Machine-learning estimates, not calculations

Task: estimate the ML-r2SCAN+rVV10 result for CuScO₂(112̄0) on top of Si(100).
Answer: ideal work of separation 1.89 J/m²

Task: estimate the ML-r2SCAN+rVV10 result for RuSi(110) on top of CaZn₂As₂(101̄1).
Answer: ideal work of separation 1.38 J/m²

Task: estimate the ML-r2SCAN+rVV10 result for Co₂MnGa(110) on top of InGaO₃(0001) (remark: this method failed a lab check: work of separation).
Answer: ideal work of separation 1.86 J/m²

Task: estimate the ML-r2SCAN+rVV10 result for YB₂(101̄1) on top of ZrSi₂(001).
Answer: ideal work of separation 2.06 J/m²